Estimated by a model fitted to DFT

full-Heusler Co2FeAl(100) on top of tetragonal TaRu(101) / ML-predicted r²SCAN+rVV10 / ideal work of separation (W_sep): 4.7 J/m^2